Machine-learning estimates, not calculations

Q: What does surrogate r2SCAN+rVV10 give for a Ti (0001) [P6₃/mmc]/W (110) [Pm-3n] stack?
A: The work of separation is 5.48 J m⁻².

Q: What does surrogate r2SCAN+rVV10 give for a NiAl (111) [Pm-3m]/NaYS₂ (0001) [R-3m] stack (remark: this method failed a lab check: work of separation)?
A: The work of separation is 1.14 J m⁻².

Task: estimate the surrogate r2SCAN+rVV10 result for a TaSe₃ (001) [P2₁/m]/YN (100) [Fm-3m] stack (remark: this method failed a lab check: work of separation).
Answer: work of separation 0.8 J m⁻²

Q: What does surrogate r2SCAN+rVV10 give for P-6m2 WC(11-20) on P-3m1 SiTe2(0001)?
A: The work of separation is 1.83 J m⁻².

Q: What does surrogate r2SCAN+rVV10 give for a VRh₃ (100) [Pm-3m]/TaP (001) [I4₁md] stack?
A: The work of separation is 5.25 J m⁻².

Q: What does surrogate r2SCAN+rVV10 give for a Cu (111) [Fm-3m]/Ca (100) [Fm-3m] stack?
A: The work of separation is 2.1 J m⁻².

Q: What does surrogate r2SCAN+rVV10 give for a CuBSe₂ (101) [I-42d]/BN (110) [F-43m] stack?
A: The work of separation is 0.61 J m⁻².

Q: What does surrogate r2SCAN+rVV10 give for I23 Bi12GeO20(100) on Fm-3m NaI(100)?
A: The work of separation is 0.43 J m⁻².

Q: What does surrogate r2SCAN+rVV10 give for an IrO₂ (100) [P4₂/mnm]/HoTe (100) [Fm-3m] stack?
A: The work of separation is 2.96 J m⁻².

Task: estimate the surrogate r2SCAN+rVV10 result for a PdTe (0001) [P6₃/mmc]/Sr (0001) [P6₃/mmc] stack.
Answer: work of separation 2.49 J m⁻²

Q: What does surrogate r2SCAN+rVV10 give for a MgTiO₃ (0001) [R-3]/ZnTe (111)B [F-43m] stack?
A: The work of separation is 0.89 J m⁻².

Q: What does surrogate r2SCAN+rVV10 give for a Pd (111) [Fm-3m]/VB₂ (10-11) [P6/mmm] stack?
A: The work of separation is 3.81 J m⁻².